Output of a DFT surrogate (not simulated directly)

Compound; Space group; Case; Theory; Remark; Result
amorphous Si56Sr22Al22 oxide; -; -; ML-r²SCAN; a learned potential made the glass; formation energy per atom (ΔEf) -3.1 eV atom⁻¹
Co(PF6)2; P-1; -; ML-r2SCAN+U; -; formation energy -2.8 eV atom⁻¹
BiSnF5·H2O(010) surface; Cm; -; ML-r2SCAN+rVV10; -; γ_surf 0.3 J/m^2
CoAl(110) on a MgO(001) substrate; -; -; ML-r2SCAN+rVV10 with HSE06 band edges; -; n-type Schottky barrier 3.9 eV
Li2AgAlAs2; I-42d; (001) surface, from the bulk band edges; ML-HSE; -; ionization energy 4.2 eV
ZnNiZrO4; Imma; -; ML-r2SCAN+U; -; hole effective mass 1.9 m0
TaC/Cd2SeTe(110) Schottky contact; -; -; ML-r²SCAN; -; energy per unit interface area 1.3 J/m^2
Os(0001) on a ZnO(11−20) substrate; -; -; ML-r2SCAN+rVV10; this method failed a lab check; work of separation 1.8 J/m^2
a-B17.1Ca13.9Si9.8O59.2; -; -; ML-r2SCAN with HSE06's shift; "a learned potential made the glass; this method failed a lab check"; predicted optical gap E_opt from Tauc extrapolation 6.8 eV
Al3SnSeS3; Pm; -; ML-r²SCAN; -; electronic contribution to the dielectric constant from r2SCAN 5.9
Sr7Mg7ZnCuO16; P4/mmm; -; ML-r2SCAN+U and HSE06; -; static dielectric constant 18
Mg2Pt6B; Fm-3m; platinum diffusing interstitially, path: the easiest; ML-r2SCAN on a learned potential's paths; -; activation energy for migration 0.7 eV
UGeTe; P4/nmm; -; ML-r²SCAN; -; predicted band gap Eg 0.0 eV
interface between TiZn and a-ZrO2, with 2 interfacial O atoms per nm²; -; -; ML-r²SCAN; "a learned potential made the glass; this method failed a lab check"; effective metal work function 3.8 eV
Sr2Bi2MgTi3O12; R3; -; ML-HSE; -; predicted band gap Eg 4.0 eV
RbTl2B3O6; P2_1; -; ML-r2SCAN+rVV10; -; predicted band gap Eg 3.3 eV